Rough figures, taken from calculations and perturbed at random

- α-Al<sub>2</sub>O<sub>3</sub> (space group R-3c), complex of substitutional N on the O site and Cu at an interstitial site: approximate HSE06 hybrid DFT binding energy E<sub>b</sub> (positive = bound) for (N<sub>O</sub>-Cu<sub>i</sub>)<sup>×</sup> formed from N<sub>O</sub>′ + Cu<sub>i</sub><sup>•</sup> 1.01 eV
- monoclinic HfO2 (space group P21/c), Ca on Hf's site next to Ca on Hf's site: approximate HSE06 hybrid DFT (remark: the host may rearrange around Ca_Hf–Ca_Hf(0); the host may rearrange around Ca_Hf(0)) binding energy E<sub>b</sub> (positive = bound) for (Ca<sub>Hf</sub>-Ca<sub>Hf</sub>)<sup>×</sup> formed from Ca<sub>Hf</sub><sup>×</sup> + Ca<sub>Hf</sub><sup>×</sup> 0.15 eV
- diamond cubic Si, complex of substitutional Bi and substitutional C: approximate HSE06 hybrid DFT binding energy E<sub>b</sub> (positive = bound) for neutral defects 0.05 eV
- monoclinic ZrO<sub>2</sub>, complex of substitutional Cl on the O site and substitutional F on the O site: approximate HSE06 hybrid DFT binding energy E<sub>b</sub> (positive = bound) for (Cl<sub>O</sub>-F<sub>O</sub>)<sup>×</sup> formed from Cl<sub>O</sub><sup>×</sup> + F<sub>O</sub><sup>×</sup> 0.14 eV
- ZrHfO<sub>4</sub> (space group Pc), complex of substitutional Si on the Hf site and a missing Hf atom, compositionally ordered alloy: approximate HSE06 hybrid DFT (remark: Si_Hf–v_Hf(+1) can rearrange into a lower defect; the host may rearrange around Si_Hf–v_Hf(+1); a lower state of Si_Hf–v_Hf(+1) may be missing; the host may rearrange around Si_Hf–v_Hf(0)) (+/0) CTL above the VBM 0.45 eV
- low quartz (SiO<sub>2</sub>), complex of substitutional Ga on the Si site and Cu at an interstitial site: approximate HSE06 hybrid DFT (remark: the host may rearrange around Ga_Si–Cu_i(-2); the host may rearrange around Cu_i(-1)) binding energy E<sub>b</sub> (positive = bound) for (Ga<sub>Si</sub>-Cu<sub>i</sub>)′′ formed from Ga<sub>Si</sub>′ + Cu<sub>i</sub>′ -0.38 eV
- hexagonal La<sub>2</sub>O<sub>3</sub> (space group P-3m1), substitutional Y on the La site: approximate HSE06 hybrid DFT (+/0) CTL above the VBM 0.88 eV
- 4H-SiC (space group P63mc), F on C's site next to Si on C's site: approximate HSE06 hybrid DFT binding energy E<sub>b</sub> (positive = bound) for neutral defects 1.95 eV
- wurtzite GaN (space group P6<sub>3</sub>mc), complex of substitutional C on the Ga site and substitutional Ge on the Ga site: approximate HSE06 hybrid DFT binding energy E<sub>b</sub> (positive = bound) for (C<sub>Ga</sub>-Ge<sub>Ga</sub>)<sup>•</sup> formed from C<sub>Ga</sub><sup>•</sup> + Ge<sub>Ga</sub><sup>•</sup> + e⁻ 0.73 eV